* orthorhombic TiSn3Bi8O20 (space group No. 42): ML-DFT-r2SCAN ε(0) 51
* cubic mercuric iodide (space group No. 225): ML-DFT-r2SCAN ε(0) 15
* triclinic Ba15Ra2GaSb7O7 (space group No. 2): ML-r2SCAN and r2SCAN+rVV10 ε(0) 23
* orthorhombic KSrBe2(BO3)2F (space group No. 43): ML-DFT-r2SCAN ε(0) 7
* monoclinic Cs29Ti7Sb3O36 (space group No. 4): ML-DFT-r2SCAN ε(0) 10
* monoclinic Zn16Ti7GeO32 (space group No. 12): ML-DFT-HSE06 ε(0) 32
* triclinic ZnHgSi2As4 (space group No. 2): ML-HSEsol ε(0) 14
* triclinic Sr3Ga3NbGe2O14 (space group No. 1): ML-DFT-r2SCAN ε(0) 14
* rhombohedral Hg3InAlSe6 (space group No. 146): ML-r2SCAN and r2SCAN+rVV10 ε(0) 16
* tetragonal ZnAl2SiP4 (space group No. 121): ML-HSEsol ε(0) 10
* Ca2MgCl6 (space group Cmce): ML-r2SCAN and HSE06 ε(0) 7
* tetragonal AgZn2InSe4 (space group No. 121): ML-r2SCAN+rVV10 and HSE06 ε(0) 10
* MgCo2RuF10 (space group C2/c): ML-r2SCAN+U and HSE06 ε(0) 6.0
* Zn2MgSO6 (space group C2/c): ML-r2SCAN+U and HSE06 ε(0) 8
* monoclinic SrLaCuGaO5 (space group No. 8): ML-DFT-r2SCAN ε(0) 18
* AuO2 (space group Pnnm): ML-r2SCAN and HSE06 ε(0) 13
* Bi2HgSiPoS3 (space group Pmn21): ML-r2SCANh ε(0) 32
* RbSrVCl6 (space group P312): ML-r2SCAN+rVV10 and PBEsol+U ε(0) 5.9
* tetragonal Rb2Zn4TeI8 (space group No. 87): ML-HSEsol ε(0) 7
* monoclinic Ca3Al2P4 (space group No. 15): ML-DFT-r2SCAN ε(0) 17
* Cs2RbTaSe4 (space group R-3): ML-PBE0 ε(0) 6.5
* TlSbO2 (space group C2/c): ML-DFT-r2SCAN ε(0) 16
* kotoite-type manganese orthoborate: ML-B3LYP ε(0) 10
* orthorhombic Ba10Nb2V3P5O35 (space group No. 65): ML-DFT-r2SCAN ε(0) 16